Estimates for ideal, clean interfaces

| formula | method | remark | W_sep [J m-2] |
|---|---|---|---|
| Ti2N(111)/Mo2C(010) junction | ML-estimated r2SCAN+rVV10 | - | 4.61 |
| WC(10-10)/Ni3P(100) junction | ML-estimated r2SCAN+rVV10 | - | 3.55 |
| P63/mmc Ti3SiC2(0001) on Fd-3m Ge(111) | ML-estimated r2SCAN+rVV10 | this method failed a lab check: work of separation | 3.37 |
| Nb5Si3(100)/RbAlF4(001) junction | ML-estimated r2SCAN+rVV10 | this method failed a lab check: work of separation | 0.26 |
| P21/m HfSe3(001) on R-3m Sr3P2O8(0001) | ML-estimated r2SCAN+rVV10 | - | 0.27 |
| SrMg(110)/Nb2C(100) junction | ML-estimated r2SCAN+rVV10 | - | 2.2 |
| ScB2(11-20)/ferroelectric orthorhombic ZrO2(100) junction | ML-estimated r2SCAN+rVV10 | this method failed a lab check: work of separation | 1.99 |
| TiAl3(001)/LaPb3(100) junction | ML-estimated r2SCAN+rVV10 | - | 1.94 |
| I4/mmm Hf3Te2(001) on Fm-3m Pt(111) | ML-estimated r2SCAN+rVV10 | - | 1.33 |
| NbRu(101)/LuNiSb(110) junction | ML-estimated r2SCAN+rVV10 | this method failed a lab check: work of separation | 3.25 |
| Ta5N6(10-10)/tetragonal HfO2(001) junction | ML-estimated r2SCAN+rVV10 | this method failed a lab check: work of separation | 2.83 |
| La4Ti3O12(10-14)/NaTmS2(10-14) junction | ML-estimated r2SCAN+rVV10 | - | 0.89 |